Approximate values: calculated results with some random noise added.

Density functional theory with approximate r2SCAN puts the E$_{bind}$ (($\mathrm{Mg_{Ga}}$-$\mathrm{S_{O}}$)$^{-}$ from $\mathrm{Mg_{Ga}}^{-}$ + $\mathrm{S_{O}}^{0}$, positive if bound) for Mg on Ga's site next to S on O's site in β-Ga2O3 (C2/m) at 0.16 eV.
If you need the E$_{bind}$ (Fermi level at the valence band maximum, positive if bound) for the $\mathrm{S_{Ge}}$–$\mathrm{O_{i}}$ pair in diamond-cubic Ge, approximate HSE06 gives about 0.86 eV.
In approximate HSE06, the E$_{bind}$ (($\mathrm{B_{Si}}$-$\mathrm{V_{Si}}$)$^{-}$ from $\mathrm{B_{Si}}^{-}$ + $\mathrm{V_{Si}}^{0}$, positive if bound) associated with B on Si's site next to a vacancy of Si in 4H-SiC (P63mc) (remark: B_Si–v_Si can rearrange into a lower defect; v_Si can rearrange into a lower defect) is 0.0 eV.
At the approximate r2SCAN level, the E$_{bind}$ (($\mathrm{As_{Si}}$-$\mathrm{Ga_{Si}}$)$^{0}$ from $\mathrm{As_{Si}}^{+}$ + $\mathrm{Ga_{Si}}^{-}$, positive if bound) for the $\mathrm{As_{Si}}$–$\mathrm{Ga_{Si}}$ pair in zinc-blende SiGe (F-43m, atomically ordered alloy) (remark: As_Si–Ga_Si(0) can rearrange into a lower defect) is 0.4 eV.
Here the E$_{bind}$ (Fermi level at the valence band maximum, positive if bound) for the $\mathrm{N_{i}}$–$\mathrm{N_{i}}$ pair in wurtzite GaN (P6$_3$mc) is given by approximate HSE06 as about 0.93 eV.
At the approximate HSE06 level, the E$_{bind}$ (($\mathrm{Ba_{Hf}}$-$\mathrm{W_{Hf}}$)$^{3+}$ from $\mathrm{Ba_{Hf}}^{+}$ + $\mathrm{W_{Hf}}^{2+}$, positive if bound) for the $\mathrm{Ba_{Hf}}$–$\mathrm{W_{Hf}}$ pair in m-HfO$_2$ (remark: the host may rearrange around Ba_Hf–W_Hf(+3); the host may rearrange around Ba_Hf(+1); a lower state of Ba_Hf(+1) may be missing) is -0.18 eV.
The E$_{bind}$ (($\mathrm{Mg_{In}}$-$\mathrm{Sn_{In}}$)$^{+}$ from $\mathrm{Mg_{In}}^{0}$ + $\mathrm{Sn_{In}}^{+}$, positive if bound) that approximate r2SCAN assigns to the $\mathrm{Mg_{In}}$–$\mathrm{Sn_{In}}$ pair in bixbyite In$_2$O$_3$ is about 0.3 eV.
Result for the $\mathrm{Al_{Ga}}$–$\mathrm{N_{i}}$ pair in hexagonal GaN, approximate r2SCAN level, E$_{bind}$ (($\mathrm{Al_{Ga}}$-$\mathrm{N_{i}}$)$^{3+}$ from $\mathrm{Al_{Ga}}^{0}$ + $\mathrm{N_{i}}^{3+}$, positive if bound): about -0.08 eV.
The predicted E$_{bind}$ (($\mathrm{P_{Si}}$-$\mathrm{Si_{i}}$)$^{+}$ from $\mathrm{P_{Si}}^{+}$ + $\mathrm{Si_{i}}^{0}$, positive if bound) for the $\mathrm{P_{Si}}$–$\mathrm{Si_{i}}$ pair in Si-I (remark: P_Si–Si_i(+1) has rearranged away from the named sites), using approximate r2SCAN, is 0.4 eV.
